Machine-learning estimates, not calculations

ML-predicted HSE06 run on alpha-Al₂O₃ (R3̄c), substitutional Cl on the O site neighboring an interstitial C atom (Cl_O–Cᵢ) (remark: shallow levels aren't counted) finished: transition level above valence band (+3/+2) = 2.14 eV
ML-estimated HSE06 run on 4H-CSi (P6₃mc), substitutional Cl on the C site neighboring substitutional Sc on the Si site (Cl_C–Sc_Si) (remark: shallow levels aren't counted) finished: transition level above valence band (-1/-2) = 3.11 eV
surrogate HSE06 run on m-HfO₂, substitutional Mn on the Hf site neighboring substitutional Sc on the Hf site (Mn_Hf–Sc_Hf) (remark: shallow levels aren't counted) finished: transition level above valence band (+2/+1) = 0.23 eV
ML-estimated HSE06 run on wurtzite AlN (P6₃mc), Al-on-N antisite neighboring substitutional Li on the Al site (Al_N–Li_Al) (remark: shallow levels aren't counted) finished: transition level above valence band (+5/+4) = 0.23 eV